Properties predicted by machine learning for possibly hypothetical materials

With ML-r2SCAN, we obtain for V4CoCuNi18 intermetallic [P3m1] a universal anisotropy index of 0.214.
With ML-r2SCAN, we obtain for MnPd10 intermetallic [C2/m] a universal anisotropy index of 0.92.
Calculations on RhIr6Co3Fe4Ti2 [P-6m2] with ML-r2SCAN yield a universal anisotropy index of 0.36.
Calculations on RbZn2ScO3Br2 [P-1] with ML-r2SCAN yield a universal anisotropy index of 3.6.